Machine-learning estimates, not calculations

Q: What does ML-predicted HSE06 give for a Te–Mn defect pair (Te_Ge–Mn_i) in diamond-cubic germanium?
A: The pair binding energy (energy cost of separating the pair) for Te_Ge²⁺ + Mn_i⁺ -> (Te_Ge-Mn_i)³⁺ is -0.34 eV.

Task: estimate the surrogate HSE06 result for an In–Mn defect pair (In_La–Mn_La) in hexagonal lanthana.
Answer: pair binding energy (energy cost of separating the pair) for In_La⁰ + Mn_La²⁻ -> (In_La-Mn_La)²⁻ 0.22 eV

Q: What does ML-HSE06 give for Mg on Al's site next to interstitial Al in wurtzite AlN (space group P63mc)?
A: The pair binding energy (energy cost of separating the pair) for E_F = E_v + E_g/2 is 2.82 eV.

Q: What does ML-HSE06 give for La on Ga's site next to interstitial Be in wurtzite GaN (space group P63mc)?
A: The pair binding energy (energy cost of separating the pair) for La_Ga⁰ + Be_i²⁺ -> (La_Ga-Be_i)²⁺ is 0.41 eV.

Q: What does ML-predicted HSE06 give for S on O's site next to Y on Hf's site in monoclinic HfO2 (space group P21/c)?
A: The pair binding energy (energy cost of separating the pair) for S_O⁰ + Y_Hf⁻ -> (S_O-Y_Hf)⁻ is 0.21 eV.

Task: estimate the ML-estimated HSE06 result for a B–N defect pair (B_In–N_i) in bixbyite indium(III) oxide.
Answer: pair binding energy (energy cost of separating the pair) for neutral pair from neutral constituents 1.25 eV

Q: What does ML-predicted HSE06 give for the N interstitial next to the vanadium interstitial in c-silicon?
A: The pair binding energy (energy cost of separating the pair) for N_i⁰ + vanadium_i⁺ -> (N_i-vanadium_i)⁺ is 2.13 eV.

Task: estimate the surrogate HSE06 result for C on O's site next to N on O's site in beta-Ga2O3 (space group C2/m).
Answer: pair binding energy (energy cost of separating the pair) for C_O⁰ + N_O⁻ -> (C_O-N_O)⁻ 1.13 eV

Task: estimate the ML-HSE06 result for a S–F defect pair (S_O–F_i) in α-quartz silicon dioxide.
Answer: pair binding energy (energy cost of separating the pair) for S_O⁰ + F_i⁰ -> (S_O-F_i)⁰ 1.96 eV

Task: estimate the ML-predicted HSE06 result for a Nb–Cl defect pair (Nb_Zr–Cl_i) in m-zirconium dioxide.
Answer: pair binding energy (energy cost of separating the pair) for Nb_Zr⁺ + Cl_i⁻ -> (Nb_Zr-Cl_i)⁰ 0.51 eV

Task: estimate the ML-predicted HSE06 result for a Si–Na defect pair (Si_Hf–Na_i) in ordered Hf0.5Zr0.5O2 (space group Pc, no. 7) (an ordered alloy).
Answer: pair binding energy (energy cost of separating the pair) for E_F = E_v + E_g/2 0.82 eV

Q: What does surrogate HSE06 give for Zn on Al's site next to interstitial Mn in α-Al2O3 (space group R-3c)?
A: The pair binding energy (energy cost of separating the pair) for Zn_Al⁻ + Mn_i⁻ -> (Zn_Al-Mn_i)²⁻ is 0.02 eV.

Task: estimate the surrogate HSE06 result for an I–Na defect pair (I_Si–Na_i) in zinc-blende Si0.5Ge0.5 (an ordered alloy).
Answer: pair binding energy (energy cost of separating the pair) for I_Si⁻ + Na_i⁺ -> (I_Si-Na_i)⁰ 0.74 eV

Q: What does estimated HSE06 give for a C–Cl defect pair (C_Zn–Cl_O) in wurtzite zinc(II) oxide (space group P63mc, no. 186)?
A: The pair binding energy (energy cost of separating the pair) for C_Zn⁰ + Cl_O⁺ -> (C_Zn-Cl_O)⁺ is 1 eV.

Q: What does ML-estimated HSE06 give for Hf on In's site next to interstitial vanadium (V, which isn't a vacancy) in zinc-blende InP (space group F-43m)?
A: The pair binding energy (energy cost of separating the pair) for Hf_In⁺ + vanadium_i⁺ -> (Hf_In-vanadium_i)²⁺ is -0.13 eV.

Q: What does surrogate HSE06 give for a Nb–F defect pair (Nb_Ga–F_i) in zinc-blende gallium(III) phosphide (space group F-43m, no. 216)?
A: The pair binding energy (energy cost of separating the pair) for p-type limit, E_F = E_v is 0.27 eV.

Task: estimate the surrogate HSE06 result for a Cu–K defect pair (Cu_i–K_i) in zinc-blende gallium(III) arsenide (space group F-43m, no. 216).
Answer: pair binding energy (energy cost of separating the pair) for Cu_i⁻ + K_i⁺ -> (Cu_i-K_i)⁰ 0.59 eV

Task: estimate the ML-predicted HSE06 result for an Al–P defect pair (Al_W–P_W) in 2H-tungsten diselenide (space group P63/mmc, no. 194).
Answer: pair binding energy (energy cost of separating the pair) for n-type limit, E_F = E_c -0.86 eV

Task: estimate the ML-predicted HSE06 result for a Ba–C defect pair (Ba_W–C_i) in 2H-tungsten disulphide (space group P63/mmc, no. 194).
Answer: pair binding energy (energy cost of separating the pair) for p-type limit, E_F = E_v 1.54 eV

Task: estimate the ML-estimated HSE06 result for a C–La defect pair (C_O–La_Be) in wurtzite beryllia.
Answer: pair binding energy (energy cost of separating the pair) for n-type limit, E_F = E_c -0.04 eV

Q: What does surrogate HSE06 give for a Te–Zn defect pair (Te_O–Zn_Ge) in rutile germania?
A: The pair binding energy (energy cost of separating the pair) for p-type limit, E_F = E_v is 3.82 eV.

Q: What does surrogate HSE06 give for a C–F defect pair (C_Sb–F_Sb) in zinc-blende gallium antimonide?
A: The pair binding energy (energy cost of separating the pair) for C_Sb⁻ + F_Sb⁺ -> (C_Sb-F_Sb)⁰ is 0.36 eV.

Q: What does estimated HSE06 give for a Sc–Ti defect pair (Sc_Al–Ti_La) in rhombohedral LAO (space group R-3c, no. 167)?
A: The pair binding energy (energy cost of separating the pair) for Sc_Al⁰ + Ti_La⁺ -> (Sc_Al-Ti_La)⁺ is 0.33 eV.

Task: estimate the surrogate HSE06 result for Be on C's site next to Pd on C's site in C (space group Fd-3m).
Answer: pair binding energy (energy cost of separating the pair) for Be_C⁻ + Pd_C⁰ -> (Be_C-Pd_C)⁻ 4 eV